Properties predicted by machine learning for possibly hypothetical materials

UYTl2Se4 (P2/m, #10); ML-r2SCAN+rVV10; CBM effective mass 0.67 m_0
Be3Si2Hg3Te6S5 (P21); ML-r2SCAN+rVV10; CBM effective mass 0.48 m_0
ThNa3F7 (Ccce, #68); ML-r²SCAN; CBM effective mass 0.76 m_0
CdCON2Ga4Br2 (P-1, #2); ML-r2SCAN+rVV10; CBM effective mass 0.260 m_0
BiCuK7Br11 (P21/c, #14); ML-r2SCAN+rVV10; CBM effective mass 1.57 m_0
Ag2HgSnS4 (I-42m); ML-r²SCAN; CBM effective mass 0.095 m_0
ordered Ba0.5Ca0.5O2 (P21/c, #14); ML-r²SCAN; CBM effective mass 1.09 m_0
NbAmRa2O6 (Fm-3m, #225); ML-r²SCAN; CBM effective mass 3.4 m_0
C8H7HgF3N4O4S (Cc); ML-r2SCAN+rVV10; CBM effective mass 5.0 m_0
H12C18BrN9Cl2 (Pm); ML-r2SCAN+rVV10; CBM effective mass 4.7 m_0
ScCdRbCl6 (P-31c, #163); ML-r2SCAN+rVV10; CBM effective mass 10.9 m_0
ScAgSe2 (R3m, #160); ML-r2SCAN+rVV10; CBM effective mass 0.78 m_0
Ga3YLa2O9 (P3c1, #158); ML-r²SCAN; CBM effective mass 0.44 m_0
C4H8N10O4 (P21/c); ML-r2SCAN+rVV10; CBM effective mass 8.6 m_0
CuCs2As2 (Cmcm, #63); ML-r2SCAN+rVV10; CBM effective mass 0.75 m_0
Tl2TeO5 (Cc); ML-r²SCAN; CBM effective mass 0.54 m_0